crystal & space group & method & density of states at the Fermi level [per eV per atom] \\
\hline
Cu$_3$Ga & Pmmn & ML-r2SCAN & 0.283 \\